Output of a DFT surrogate

Formula, Symmetry, System, Functional, Remark, Result
RhCdS, P21/c, (10-2) surface, ML-r2SCAN+rVV10, -, γ_surf 1.00 J/m²
Rb₂Li₃FeO₄, "R3̄m, rhombohedral", -, ML-r2SCAN+U, -, valence-band hole effective mass 9.6 mₑ
SrAuSi, "P6̄m2, hexagonal", (112̄2) face, ML-DFT (r2SCAN), -, work function Φ 3.31 eV
a-Si₁₉.₃Al₁₀.₅Ti₅.₃O₆₄.₉, -, -, ML-r2SCAN+rVV10, a learned potential made the glass, Young's modulus (Y) 79 GPa
"AlSb₀.₃₇₅As₀.₆₂₅–AlSb heterointerface, coherently strained to (001)-oriented In₀.₄₃₇₅Al₀.₅₆₂₅Sb", -, -, ML-HSE06 + spin-orbit coupling, this method failed a lab check, valence-band edge of the first layer above that of the second layer -0.03 eV
elemental manganese, "P6₃/mmc, hexagonal", dilute V solute, ML-DFT (r2SCAN), -, solution energy E_sol (elemental solute reference) -0.26 eV
BaO-terminated BaTiO₃(001) with a Co(0001) overlayer, -, -, ML-r2SCAN+rVV10, this method failed a lab check, interfacial work of separation 0.76 J/m²
niobia, "C2/c, monoclinic", "N substitutional on O, at the defect's most favorable μ limit", ML-r2SCAN with HSE06 band edges, further charges may be stable, energy of defect formation with the Fermi level at the gap centre 2.35 eV